# Approximate values from a learned model for possibly hypothetical materials

Compound; Space group; Case; Functional; Remark; Result
Mn3Sb; R-3c; (11-26) surface; ML-r2SCAN; -; vacuum work function 3.97 eV
Ga3Cr on amorphous HfO2; -; -; ML-r2SCAN; a learned potential made the glass; work of separation W_sep without relaxation 0.85 J/m²
SrBi3Fe3TiO12; P1; at 300 K; ML-r2SCAN+U; -; lattice thermal conductivity without isotope scattering 1.78 W/(m K)
NaZn(SiO₃)(OH); Pc; 300 K; ML-r2SCAN; -; lattice thermal conductivity without isotope scattering 2.46 W/(m K)
TiZr₂Nb₁₂; I4/mmm; -; ML-r2SCAN; -; formation energy per atom 0.04 eV per atom
Ba2Na2GaPdO6; P-1; -; ML-r2SCAN; -; predicted electronic band gap 1.22 eV
interface between Sb(0001) and LiCl(001); -; -; ML-r2SCAN+rVV10 with HSE06 band edges; -; n-SBH 4.22 eV
LiBaBi; P-62m; -; ML-r2SCAN and r2SCAN+rVV10; -; optical dielectric constant 10.1